# Properties predicted by machine learning (not simulated directly)

Calculations on intermetallic Sc<sub>9</sub>MnFe<sub>3</sub>Cu<sub>5</sub> [I4/mmm] with ML-r2SCAN yield a formation energy from the elements of -0.1 eV/atom.

Calculations on intermetallic BaPd<sub>2</sub>Cd<sub>2</sub> [I4/mmm] with ML-r2SCAN yield a formation energy from the elements of -0.5 eV/atom.

With ML-r2SCAN+rVV10 with HSE06 band edges, we obtain for a MgTiO<sub>3</sub>(0001)/TiO<sub>2</sub>(100) (P4<sub>2</sub>/mnm) heterostructure a valence band step from the substrate to the film of 1.5 eV.

Calculations on Rh deposited on a-Al<sub>2</sub>O<sub>3</sub> with ML-r2SCAN (remark: a learned potential made the glass; this method failed a lab check) yield an EWF of 4.8 eV.

With ML-r2SCAN, we obtain for Bi<sub>3</sub>V deposited on a-HfO<sub>2</sub> (remark: a learned potential made the glass; this method failed a lab check) an EWF of 4.3 eV.

Calculations on C<sub>3</sub>H<sub>3</sub>CsN<sub>2</sub>O<sub>3</sub>S [P2<sub>1</sub>/c] with ML-HSE06 yield an estimated bandgap energy of 6.1 eV.

With ML-r2SCAN, we obtain for CsUAl2SbP2O14 [P-1] (remark: without LO-TO splitting) a highest-frequency Γ mode without LO–TO splitting of 1165 1/cm.

Calculations on AlSb/In0.125Al0.875As on In0.3125Ga0.6875Sb(001) with ML-HSE06 + spin-orbit coupling (remark: this method failed a lab check) yield a valence band step from the second layer to the first layer of 0.2 eV.

Calculations on the (10-17) surface of Cr2Pd2N [R-3m] with ML-r2SCAN yield a vacuum work function of 4.4 eV.

Calculations on a pair of As_Sb and Sb_As antisite defects in In<sub>4</sub>SbAs<sub>3</sub> [P-43m] (charge: 0) with ML-r2SCAN+rVV10 yield an energy cost of swapping two nearby atoms of -0.2 eV.

With ML-r2SCAN+rVV10, we obtain for Cu(001) on Ti2N(111) (anti-rutile structure) (remark: this method failed a lab check) a work of separation W<sub>sep</sub> of 2.9 J m-2.

With ML-HSE06 + spin-orbit coupling, we obtain for an In<sub>0.875</sub>Ga<sub>0.125</sub>As<sub>0.125</sub>P<sub>0.875</sub>/In<sub>0.6875</sub>Al<sub>0.3125</sub>As<sub>0.75</sub>Sb<sub>0.25</sub> heterostructure on a (110) InAs substrate (remark: this method failed a lab check) a valence band step from the second layer to the first layer of -0.3 eV.

With ML-r2SCAN+rVV10, we obtain for the barium strontium calcium silicide BaSr<sub>6</sub>CaSi<sub>4</sub> [P4<sub>2</sub>/mcm] a formation energy from the elements of -0.4 eV/atom.

With ML-r2SCANh, we obtain for the strontium titanium oxide Sr<sub>3</sub>Ti<sub>2</sub>O<sub>7</sub> [I4/mmm] an electronic contribution to the dielectric constant of 4.7.

Calculations on Fm-3m Ag(100) on R-3m YOF(0001) with ML-r2SCAN+rVV10 with HSE06 band edges (remark: this method failed a lab check) yield an electron injection barrier of 2.9 eV.

Calculations on the lithium yttrium phosphide Li<sub>3</sub>YP<sub>2</sub> [P-3m1] with ML-r2SCAN yield a static dielectric constant of 25.